A machine-learned model estimated all of the following values to approximate the stated functional; they are not calculations or measurements. Some random noise has been added.

For a system consisting of one O atom in an interstitial position at an interface site in the MoAl$_5$/germanium(111) stack (remark: an idealized interface), the ML-predicted DFT (r2SCAN) dopant segregation energy (best interface site relative to the semiconductor interior, negative if the interface is preferred) is about -1.7 eV.
Evaluating the interface segregation energy (referenced to the dopant inside the semiconductor, negative if the best interface site attracts it) for F at an interstitial site sitting between the titanium digermanide film and the silicon(111) surface (remark: an idealized interface) with ML-predicted DFT (r2SCAN) gives about -1.28 eV.
At the ML-predicted r2SCAN+rVV10 level, the relaxed film-substrate work of separation for thallium(0001) bonded to ditungsten carbide (111) with 3.4 atoms of C per square nanometre in between (remark: this method has passed no lab check, and failed one on pairs that react) is about 1.6 J m⁻².
The table lists the ML-predicted DFT (r2SCAN) impurity-modified work of separation for a layer of silver(111) on a substrate of tantalum(V) nitride (110) with B at an areal density of 12.5 nm^-2 sandwiched between them (remark: not checked against measurements) as 1.04 J m⁻².
Based on ML-predicted DFT (r2SCAN), the segregation energy (best interface site versus semiconductor bulk, negative values favour pile-up) for an interstitial Ti atom placed at the Hf$_5$Ge$_3$-on-silicon(110) interface (remark: an idealized interface) is estimated at about -2.2 eV.
The value we adopt for the ML-predicted r2SCAN+rVV10 relaxed separation work (lower of the values for leaving the impurity on the film or on the substrate) of the silver(111)-on-molybdenum dioxide ($\bar{1}$01) interface carrying 0.87 ML of F (remark: this method has passed no lab check, and failed one on pairs that react) is 1.54 J m⁻².
In the case of a single Sc interstitial at the PdGa/silicon(100) interface (remark: an idealized interface), the dopant segregation energy (positive if the dopant prefers the semiconductor interior to every interface site) from ML-predicted DFT (r2SCAN) is -3.0 eV.
With exchange and correlation described by ML-predicted hybrid DFT (HSE06), the E_bind for neutral pair from neutral constituents (positive = bound) for Bi at the O position neighboring Cd at the Sn position in α-tin monoxide is 0.8 eV.
